Estimates for ideal, clean interfaces

La(111) on HfGeO4(112) (scheelite structure) | ML-r2SCAN+rVV10 (remark: this method failed a lab check: a work of adhesion's change between two substrates) | separation work 2.84 J m-2
P63/mcm Hf5Ge3(10-11) on Pm-3m HoRh(110) | ML-r2SCAN+rVV10 | ideal work of separation (W_sep) 3.07 J m-2
Pnma HfSi(001) on Fm-3m Pt(100) | ML-r2SCAN+rVV10 | ideal work of separation (W_sep) 4.99 J m-2
hexagonal Co (0001) on a Co2Si (101) substrate | ML-r2SCAN+rVV10 | ideal work of separation (W_sep) 4.55 J m-2
FeB (001) on a Cu3Sn (021) substrate | ML-r2SCAN+rVV10 | ideal work of separation (W_sep) 2.45 J m-2
Ag (111) on a Ti6O (0001) substrate | ML-r2SCAN+rVV10 | ideal work of separation (W_sep) 3.51 J m-2
P63/m Nb3S4(10-10) on F-43m ZnTe(110) | ML-r2SCAN+rVV10 (remark: this method failed a lab check: work of separation) | ideal work of separation (W_sep) 0.83 J m-2
bcc W (110) on a MoGe2 (001) substrate | ML-r2SCAN+rVV10 | ideal work of separation (W_sep) 4.27 J m-2
Pnma Ir2Si(010) on I-42d ZnSnSb2(110) | ML-r2SCAN+rVV10 (remark: this method failed a lab check: work of separation) | ideal work of separation (W_sep) 2.01 J m-2
PdAs2 (111) on a Bi2GeTe4 (0001) substrate | ML-r2SCAN+rVV10 (remark: this method failed a lab check: work of separation) | ideal work of separation (W_sep) 0.81 J m-2
LiZn (111) on a Cr2AlC (0001) substrate | ML-r2SCAN+rVV10 | ideal work of separation (W_sep) 2.79 J m-2
Tc (10-10) on a CrB4 (101) substrate | ML-r2SCAN+rVV10 | ideal work of separation (W_sep) 4.27 J m-2